According to ML-r2SCAN, the (111) face of Ge1 O14 Zn6 Zr3 in No. 54 has an ionization potential (IP) of 6.12 eV.

At the ML-r2SCAN+rVV10 level, the (110) face of Ag3 Ge2 P6 Si3 in No. 217 shows an ionization potential (IP) of 5.26 eV.

At the ML-r2SCAN level, the (10-11) face of Se3 Si1 Zn1 in No. 148 shows an ionization potential (IP) of 5.91 eV.

According to ML-r2SCAN, the (100) face of Cu2 Li1 S4 V1 in No. 5 has an ionization potential (IP) of 5.02 eV.

At the ML-r2SCAN level, the (02-21) face of Am1 H3 O3 in No. 148 shows an ionization potential (IP) of 3.77 eV.

At the ML-r2SCAN+rVV10 level, the (20-1) face of Br6 Se2 Sn5 in No. 12 shows an ionization potential (IP) of 5.55 eV.

At the ML-r2SCAN level, the (100) face of Al6 Ba2 Cs1 K1 Mg8 N16 Si2 in No. 10 shows an ionization potential (IP) of 1.72 eV.

According to ML-r2SCAN+U, the (100) surface of KTl2MoF6 in Fm-3m has an ionization potential (IP) of 4.79 eV.

According to ML-r2SCAN, the (510) face of C14 I3 In1 O14 Re4 in No. 15 has an ionization potential (IP) of 6.14 eV.

According to ML-r2SCAN+rVV10, the (101) surface of Bi3Mn2TbSeS7 in P21/m (remark: 4f levels left out) has an ionization potential (IP) of 5.00 eV.

According to ML-r2SCAN+rVV10, the (010) face of NiSe4H2O4·2H2O in No. 9 has an ionization potential (IP) of 5.84 eV.

At the ML-r2SCAN+U+rVV10 level, the (110) surface of Zn2Ag2O5 in Pna21 shows an ionization potential (IP) of 6.31 eV.